Surrogate-model predictions

At the ML-estimated r2SCAN+rVV10 level, an orthorhombic Ni<sub>3</sub>B(010)/tetragonal ZrH<sub>2</sub>(101) stack shows a W<sub>sep</sub> of 3.48 J m-2.
At the ML-estimated r2SCAN+rVV10 level, a hexagonal Zr<sub>5</sub>Si<sub>3</sub>(0001)/hexagonal LaCu<sub>2</sub>(10-11) stack shows a W<sub>sep</sub> of 2.58 J m-2.
At the ML-estimated r2SCAN+rVV10 level, CuPd(110) bonded to OsB<sub>2</sub>(210) (remark: this method has passed no lab check, and failed one on pairs that react) shows a W<sub>sep</sub> of 3.28 J m-2.
At the ML-estimated r2SCAN+rVV10 level, P63/mmc Zr(10-11) on R-3m MgB9N(10-11) (remark: this method failed a lab check: work of separation) shows a W<sub>sep</sub> of 4.46 J m-2.
At the ML-estimated r2SCAN+rVV10 level, a Mn5Si3-type Y<sub>5</sub>Si<sub>3</sub>(10-10)/orthorhombic InGaN<sub>2</sub>(010) [wurtzite (10-10)] stack (remark: this method failed a lab check: work of separation) shows a W<sub>sep</sub> of 2.68 J m-2.
At the ML-estimated r2SCAN+rVV10 level, a hcp Os(10-10)/cubic LaPb<sub>3</sub>(111) stack shows a W<sub>sep</sub> of 2.94 J m-2.
At the ML-estimated r2SCAN+rVV10 level, a β′-TaRu(101)/CdSb-type ZnAs(010) stack (remark: this method failed a lab check: work of separation) shows a W<sub>sep</sub> of 2.58 J m-2.
At the ML-estimated r2SCAN+rVV10 level, a rock-salt HoS(100)/CsCl-type PrHg(111) stack shows a W<sub>sep</sub> of 1.25 J m-2.
At the ML-estimated r2SCAN+rVV10 level, a ferroelectric orthorhombic HfO<sub>2</sub>(100)/monoclinic TiS<sub>3</sub>(001) stack shows a W<sub>sep</sub> of 0.32 J m-2.
According to ML-estimated r2SCAN+rVV10, P63/mmc V2GaC(0001) on Fd-3m Mg2GeO4(111) (remark: this method failed a lab check: work of separation) has a W<sub>sep</sub> of 3.54 J m-2.
At the ML-estimated r2SCAN+rVV10 level, Pmmn Cu3Al(001) on Fm-3m MgS(100) (remark: this method failed a lab check: work of separation) shows a W<sub>sep</sub> of 0.71 J m-2.
At the ML-estimated r2SCAN+rVV10 level, Cmce Ga(001) on I4/mmm In(101) shows a W<sub>sep</sub> of 1.05 J m-2.